Surrogate-model predictions

Crystal  Symmetry  Case  Method  Remark  Result
wurtzite AlN  -  one Na atom in an interstitial position adjacent to a single H interstitial  ML-predicted HSE06  shallow levels aren't counted  transition level for +2/0 relative to the VBM 2.62 eV
silicon  -  Se substituting for Si and the Ag-on-Si substitution on neighbouring sites  ML-predicted HSE06  shallow levels aren't counted  ε(+1/0) − E_V 0.42 eV
baddeleyite-type HfO2  -  Al substituting for Hf paired with Se on the O sublattice at nearest-neighbour distance  ML-HSE06  shallow levels aren't counted  +7/+5 charge-state transition energy above the VBM 0.54 eV
4H-SiC  -  Ge on C's site next to a vacancy of Si  ML-HSE06  shallow levels aren't counted  ε(+1/0) − E_V 0.72 eV
Hf0.5Zr0.5O2 in hafnia's polar orthorhombic form, with Hf and Zr in alternate (001) planes  -  B_Hf-Zn_Zr pair  ML-estimated HSE06  shallow levels aren't counted  ε(0/-1) − E_V 1.16 eV
low quartz (SiO2)  -  one Sb atom in place of a host Si atom immediately neighbouring one Cu atom in an interstitial position  ML-estimated HSE06  shallow levels aren't counted  +1/0 level, VBM-referenced 3.23 eV
wurtzite ZnO  -  C_Zn-Cr_i pair  ML-predicted HSE06  shallow levels aren't counted  E(+2/+1) − E_VBM 1.91 eV
theta-Al2O3  C2/m  magnesium at an aluminum site next to an extra, interstitial nickel atom  ML-predicted HSE06  shallow levels aren't counted  transition level above valence band (+2/+1) 0.63 eV